Predictions of a model fitted to DFT for real and hypothetical materials:

We ran ML-r²SCAN+U on a learned potential's paths on W migration by the vacancy mechanism in WMoO6 in Pc (charge: 2, path: the easiest) and found that its migration energy ΔEm is 2.54 eV.
When O vacancy diffusion in YLu3O6 in Ia-3 (ion charge: -2, path: the easiest) is calculated with ML-HSE06 on a learned potential's paths, the migration energy ΔEm is 0.98 eV.
When Mg migration by the vacancy mechanism in Sr2MgSe3 in Pnma (charge: 2, path: the easiest) is calculated with ML-r²SCAN on a learned potential's paths, the migration energy ΔEm is 1.56 eV.
When In vacancy diffusion in Zr3In4C6 in R-3m (path: the easiest) is calculated with ML-r²SCAN on a learned potential's paths, the migration energy ΔEm is 0.89 eV.
We ran ML-r²SCAN on a learned potential's paths on Nb vacancy diffusion in Nb6Zr5 in Ibam (path: the easiest) and found that its migration energy ΔEm is 0.75 eV.
When Ir vacancy diffusion in ZnMn3Ir4 in Pmmm (path: the easiest) is calculated with ML-r²SCAN on a learned potential's paths, the migration energy ΔEm is 2.80 eV.
We ran ML-HSE06 on a learned potential's paths on Au vacancy diffusion in BeAu2O4 in P4/nmm (ion charge: -1, path: the easiest) and found that its migration energy ΔEm is 1.78 eV.
When O vacancy diffusion in Mg2SiO4 in P4122 (ion charge: -2, path: the easiest) is calculated with ML-HSE06 on a learned potential's paths, the migration energy ΔEm is 1.12 eV.
When Ba vacancy diffusion in Ba3Sc2O5Se in P4/mmm (ion charge: 2, path: the easiest) is calculated with ML-HSE06 on a learned potential's paths, the migration energy ΔEm is 2.00 eV.
When Nb vacancy diffusion in YNb3S6 in P63/mcm (ion charge: 1, path: the easiest) is calculated with ML-HSE06 on a learned potential's paths, the migration energy ΔEm is 2.28 eV.
When Cd vacancy diffusion in CdS in P63mc (ion charge: 2, path: the easiest) is calculated with ML-HSE06 on a learned potential's paths, the migration energy ΔEm is 0.87 eV.
When Ni vacancy diffusion in NiSi4O9 in P-6c2 (ion charge: 2, path: the easiest) is calculated with ML-HSE06 on a learned potential's paths, the migration energy ΔEm is 1.82 eV.
When diffusion of interstitial Hg in Hg2RuO4 in Pnma (ion charge: 2, path: the easiest) is calculated with ML-HSE06 on a learned potential's paths, the migration energy ΔEm is 0.33 eV.
We ran ML-HSE06 on a learned potential's paths on diffusion of interstitial Y in Y3V2ZnInO12 in I-4m2 (ion charge: 2, path: the easiest) and found that its migration energy ΔEm is 1.24 eV.
When Si vacancy diffusion in ScSi in Cmcm (path: the easiest) is calculated with ML-r²SCAN on a learned potential's paths, the migration energy ΔEm is 0.72 eV.
We ran ML-HSE06 on a learned potential's paths on Mg migration by the interstitial mechanism in Mg3AlSi11As7 in P63/mmc (charge: 2, path: the easiest) and found that its migration energy ΔEm is 0.67 eV.
We ran ML-r²SCAN on a learned potential's paths on La vacancy diffusion in La2Ge2Te7 in P21/c (ion charge: 3, path: the easiest) and found that its migration energy ΔEm is 1.33 eV.
When Mn migration by the vacancy mechanism in Mn6Sn5 in C2221 (path: the easiest) is calculated with ML-r²SCAN on a learned potential's paths, the migration energy ΔEm is 0.89 eV.
We ran ML-HSE06 on a learned potential's paths on S vacancy diffusion in C14H21NO2S in P1 (ion charge: 2, path: the easiest) and found that its migration energy ΔEm is 1.41 eV.
When Pd vacancy diffusion in Sc2Pd5Al in Pbam (path: the easiest) is calculated with ML-r²SCAN on a learned potential's paths, the migration energy ΔEm is 1.03 eV.
We ran ML-r²SCAN on a learned potential's paths on diffusion of interstitial Ta in body-centered cubic Ta (path: the easiest) and found that its migration energy ΔEm is 0.09 eV.
We ran ML-HSE06 on a learned potential's paths on diffusion of interstitial S in OsSeS in P213 (path: the easiest) and found that its migration energy ΔEm is 1.05 eV.
We ran ML-r²SCAN on a learned potential's paths on Zn migration by the interstitial mechanism in Zn3CrN4 in Pmn21 (charge: 2, path: the easiest) and found that its migration energy ΔEm is 0.26 eV.
When diffusion of interstitial Ir in Ca4IrCu in C2/c (path: the easiest) is calculated with ML-r²SCAN on a learned potential's paths, the migration energy ΔEm is 0.69 eV.
We ran ML-HSE06 on a learned potential's paths on diffusion of interstitial Na in Na3AsS4 in I-43m (ion charge: 1, path: the easiest) and found that its migration energy ΔEm is 0.14 eV.
We ran ML-r²SCAN on a learned potential's paths on O vacancy diffusion in BaMoO3 in Pm-3m (path: the easiest) and found that its migration energy ΔEm is 1.64 eV.
When O vacancy diffusion in Pb3TiO5 in P21 (ion charge: -2, path: the easiest) is calculated with ML-HSE06 on a learned potential's paths, the migration energy ΔEm is 0.57 eV.
When Pa vacancy diffusion in PaSc3Ru3 in R3m (path: the easiest) is calculated with ML-r²SCAN on a learned potential's paths, the migration energy ΔEm is 1.71 eV.
When S vacancy diffusion in Ac5S4 in I4/m (path: the easiest) is calculated with ML-r²SCAN on a learned potential's paths, the migration energy ΔEm is 2.27 eV.
When Cd vacancy diffusion in CdGa4As4Te in R3m (ion charge: 2, path: the easiest) is calculated with ML-r²SCAN on a learned potential's paths, the migration energy ΔEm is 0.84 eV.
We ran ML-r²SCAN on a learned potential's paths on Li migration by the vacancy mechanism in LiGaS2 in I-42d (charge: 1, path: the easiest) and found that its migration energy ΔEm is 0.67 eV.
When Ag vacancy diffusion in Ag2SnTe3 in Cc (ion charge: 1, path: the easiest) is calculated with ML-r²SCAN+rVV10 on a learned potential's paths, the migration energy ΔEm is 0.46 eV.